Approximate values from a learned model for possibly hypothetical materials (not simulated directly).

When monoclinic TaSe$_{3}$(10$\bar{1}$) on top of hexagonal Hf$_{5}$Al$_{3}$N(0001) is calculated with ML-r2SCAN+rVV10 (remark: this method failed a lab check), the work of separation (WoS) is 2.36 J m-2. When hexagonal Tc(0001) on top of orthorhombic PtO$_{2}$(010) is calculated with ML-r2SCAN+rVV10 (remark: this method failed a lab check), the work of separation (WoS) is 4.13 J m-2. When orthorhombic Hf$_{3}$AlN(021) on top of body-centered cubic Ag$_{3}$PO$_{4}$(110) is calculated with ML-r2SCAN+rVV10 (remark: this method failed a lab check), the work of separation (WoS) is 3.97 J m-2. We ran ML-r2SCAN+rVV10 on SnSe(100) (Pnma) on top of rutile-type RuO$_{2}$(110) (remark: this method failed a lab check) and found that its work of separation (WoS) is 1.11 J m-2. When rhombohedral Ba$_{3}$Nb$_{2}$O$_{8}$(0001) on top of orthorhombic SrSi$_{6}$N$_{8}$(100) is calculated with ML-r2SCAN+rVV10 (remark: this method failed a lab check), the work of separation (WoS) is 1.25 J m-2. We ran ML-r2SCAN+rVV10 on cubic Li$_{2}$S(111) on top of zircon-type NbBO$_{4}$(110) (remark: this method failed a lab check) and found that its work of separation (WoS) is 0.38 J m-2. We ran ML-r2SCAN+rVV10 on cubic RbI(100) on top of tetragonal SnO$_{2}$(100), fit 2 (remark: this method failed a lab check) and found that its work of separation (WoS) is 0.41 J m-2. We ran ML-r2SCAN+rVV10 on NaCl-type NaI(100) on top of cubic InP(100), fit 4 (remark: this method failed a lab check) and found that its work of separation (WoS) is 0.45 J m-2. We ran ML-r2SCAN+rVV10 on cubic Fe(110) on top of trigonal V$_{6}$C$_{5}$(0001) (remark: this method failed a lab check) and found that its work of separation (WoS) is 5.57 J m-2. When orthorhombic K$_{2}$Se$_{3}$(110) on top of rhombohedral RbErO$_{2}$(10$\bar{1}$4) is calculated with ML-r2SCAN+rVV10 (remark: this method failed a lab check), the work of separation (WoS) is 0.35 J m-2. We ran ML-r2SCAN+rVV10 on B1 ErAs(100) on top of cubic Rb$_{2}$Te(110) (remark: this method failed a lab check) and found that its work of separation (WoS) is 0.47 J m-2. We ran ML-r2SCAN+rVV10 on hexagonal Ti(0001) on top of β-SiB$_{3}$(110) (remark: this method failed a lab check) and found that its work of separation (WoS) is 4.33 J m-2. We ran ML-r2SCAN+rVV10 on orthorhombic SrHfO$_{3}$(101) on top of tetragonal Bi$_{2}$OS$_{2}$(001), fit 2 (remark: this method failed a lab check) and found that its work of separation (WoS) is 1.04 J m-2. When orthorhombic YAlO$_{3}$(001) on top of fluorite-type PtIn$_{2}$(111) is calculated with ML-r2SCAN+rVV10 (remark: this method failed a lab check), the work of separation (WoS) is 0.97 J m-2. We ran ML-r2SCAN+rVV10 on Fm-3m PbF2(110) on R-3m Bi2Te3(0001) (remark: this method failed a lab check) and found that its work of separation (WoS) is 0.28 J m-2. When I-4 Ni3P(110) on Pm-3m TlCl(100) is calculated with ML-r2SCAN+rVV10 (remark: this method failed a lab check), the work of separation (WoS) is 0.53 J m-2. We ran ML-r2SCAN+rVV10 on orthorhombic CoB(001) on top of cubic ZrN(100) (remark: this method failed a lab check) and found that its work of separation (WoS) is 3.20 J m-2. We ran ML-r2SCAN+rVV10 on monoclinic Y$_{2}$SiO$_{5}$(10$\bar{1}$) on top of palmierite-type Ba$_{3}$V$_{2}$O$_{8}$(0001) (remark: this method failed a lab check) and found that its work of separation (WoS) is 1.04 J m-2. We ran ML-r2SCAN+rVV10 on P42/mnm SnO2(100) on Pm-3m LaPd3(100) (remark: this method failed a lab check) and found that its work of separation (WoS) is 2.38 J m-2. When rhombohedral TlErS$_{2}$(0001) on top of cubic Co$_{3}$O$_{4}$(100) is calculated with ML-r2SCAN+rVV10 (remark: this method failed a lab check), the work of separation (WoS) is 0.87 J m-2. When I4/mmm Y2BiO2(103) on P-3m1 ZrSe2(0001) is calculated with ML-r2SCAN+rVV10 (remark: this method failed a lab check), the work of separation (WoS) is 0.77 J m-2. We ran ML-r2SCAN+rVV10 on I41/amd TiO2(101) on F-43m ScNiSb(110) (remark: this method failed a lab check) and found that its work of separation (WoS) is 1.38 J m-2. We ran ML-r2SCAN+rVV10 on orthorhombic BaAg$_{2}$(121) on top of cubic V$_{3}$Sn(111) (remark: this method failed a lab check) and found that its work of separation (WoS) is 2.01 J m-2. When Pnma SrRuO3(010) on Pnma Ca2Sn(001) is calculated with ML-r2SCAN+rVV10 (remark: this method failed a lab check), the work of separation (WoS) is 3.39 J m-2.